| compound | symmetry | system | functional | remark | result |
|---|---|---|---|---|---|
| Nb4O3N | Pm-3n | - | ML-r2SCAN meta-GGA | - | incompressibility 278 GPa |
| Im-3m Mo(110) on P21212 As2SO6(001) | - | - | ML-r2SCAN+rVV10 with HSE06 band edges | this method failed a lab check | electron injection barrier 2.92 eV |
| Sc4Co9In3 | Pm-3m | one scandium and one cobalt atom with their lattice sites swapped, charge: 0 | ML-r2SCAN meta-GGA | - | formation energy of a pair of neighbouring anti-site defects 1.27 eV |
| interface of Ba0.5Sr0.5HfO3 with bismuth scandate on a (001) NaTa0.25Nb0.75O3 substrate | - | - | an ML model of a dielectric-dependent hybrid with spin–orbit coupling | this method failed a lab check | valence band offset of the first layer with respect to the second layer -1.37 eV |
| CsLaO2 | R-3m | - | ML-r2SCAN meta-GGA | - | me* 0.58 m₀ |
| interface of GaAsSb (Sb fraction 0.6875) with indium antimonide on a (001) InP substrate | - | - | ML-HSE06 with spin–orbit coupling | this method failed a lab check | conduction band offset of the second layer with respect to the first layer -0.18 eV |
| hafnium(10-10) contact to 1L-PtS2 | - | - | ML-r2SCAN+rVV10 | - | work of adhesion W_adh for rigid separation 6.37 J/m² |
| antimony(0001) contact to 1L-InSe | - | - | ML-r2SCAN+rVV10 | - | work of adhesion W_adh for rigid separation 0.23 J/m² |
| AlTaO4 | P42cm | Y on Al's site | ML-r2SCAN with HSE06 band edges | further charges may be stable | E(+1/0) - E_VBM 0.55 eV |
| CuBe2O2F | Aea2 | - | ML-HSE06 hybrid DFT | - | high-frequency relative permittivity 3.15 |
| P42/nmc zirconia(001)/P43212 zinc diphosphide (001) interface | - | - | ML-r2SCAN+rVV10 with HSE06 band edges | - | valence band offset of the film with respect to the substrate -3.43 eV |
| Cr4Ni5 | I4/mmm | - | ML-r2SCAN meta-GGA | - | predicted Eg 0.00 eV |